Surrogate-model predictions

Ti2AlN(0001) grown on TaNi3(001); estimated r2SCAN+rVV10; interface separation energy 5.33 J m-2
Zr2Si(101) grown on TiSi2(001) (Cmcm); estimated r2SCAN+rVV10; interface separation energy 3.03 J m-2
triclinic HfZrO4(001) [baddeleyite (001)] grown on TeO3(01-12); estimated r2SCAN+rVV10; interface separation energy 3.35 J m-2
P4/mmm PdHg(111) on Pmn21 WTe2(001); estimated r2SCAN+rVV10; interface separation energy 0.98 J m-2
SiTe2(10-10) grown on PdCoO2(0001); estimated r2SCAN+rVV10; interface separation energy 2.66 J m-2
Pm-3n Mo3Ga(111) on Imma Ca3GeO(011); estimated r2SCAN+rVV10 (remark: this method failed a lab check: work of separation); interface separation energy 2.79 J m-2
NiAl(111) grown on PtTe(0001); estimated r2SCAN+rVV10; interface separation energy 1.92 J m-2
YPt2(100) grown on CuAl(001); estimated r2SCAN+rVV10; interface separation energy 3.19 J m-2
P3121 BeF2(01-11) on F-43m BP(110); estimated r2SCAN+rVV10; interface separation energy 0.65 J m-2
SnS(100) grown on BeO(10-10); estimated r2SCAN+rVV10; interface separation energy 0.47 J m-2
NbC(100) grown on TiTe2(0001); estimated r2SCAN+rVV10; interface separation energy 0.89 J m-2
MnP-type NiGe(011)/CuAu(101) interface; estimated r2SCAN+rVV10 (remark: this method has passed no lab check, and failed one on pairs that react); work of interfacial separation per unit area 2.05 J m-2
R-3m Ba2NF(0001) on P63mc CdS(0001)A; estimated r2SCAN+rVV10; interface separation energy 0.92 J m-2
Cu2GeSe3(010) grown on SnTe(110); estimated r2SCAN+rVV10; interface separation energy 0.42 J m-2
Rh(110) grown on Ba3P2O8(0001); estimated r2SCAN+rVV10 (remark: this method failed a lab check: work of separation); interface separation energy 0.79 J m-2
R-3m CdCN2(01-12) on Fm-3m Cs2TeCl6(110); estimated r2SCAN+rVV10; interface separation energy 0.33 J m-2
Mg2SiO4(101) grown on K3Bi(0001); estimated r2SCAN+rVV10; interface separation energy 1.38 J m-2
AlN(0001)B grown on CsH(100); estimated r2SCAN+rVV10; interface separation energy 1.4 J m-2
YH2(111) grown on PrCuS2(001); estimated r2SCAN+rVV10 (remark: this method failed a lab check: work of separation); interface separation energy 1.11 J m-2
Sc3InN(110) grown on IrGe4(0001); estimated r2SCAN+rVV10; interface separation energy 2.68 J m-2
P-3m1 TiTe2(0001) on R-3 CrBr3(0001); estimated r2SCAN+rVV10 (remark: this method failed a lab check: work of separation); interface separation energy 0.28 J m-2
InBO3(10-14) grown on ferroelectric orthorhombic HfO2(100); estimated r2SCAN+rVV10; interface separation energy 1.38 J m-2
Cmcm CaAg(111) on Ama2 Sr2SnS4(010); estimated r2SCAN+rVV10 (remark: this method failed a lab check: work of separation); interface separation energy 1.04 J m-2
Pm(0001) grown on Mg3Nb6O11(10-10); estimated r2SCAN+rVV10 (remark: this method failed a lab check: work of separation); interface separation energy 2.58 J m-2